These calculated values have been blurred a little, so none is exact

approximate r2SCAN run on SiO2 [P3221], Cu interstitial [+1], α-quartz finished: migration barrier (along [0 0 1]) = 0.24 eV
approximate HSE06 run on α-Al2O3, Ca on the Al sublattice with the Hf-on-Al substitution as its nearest neighbour finished: binding energy (positive if they attract) (Ca_Al(-1) + Hf_Al(+1) → Ca_Al–Hf_Al(0)) = 1.19 eV
approximate HSE06 run on monoclinic HfO2, Sc_Hf substitutional defect directly beside one In atom in place of a host Hf atom finished: ε(-1/-2) − E_V = 0.96 eV
approximate HSE06 run on zinc-blende GaAs [F-43m], interstitial H immediately neighbouring the As_Ga substitutional defect finished: +1/-1 level, VBM-referenced = 1.73 eV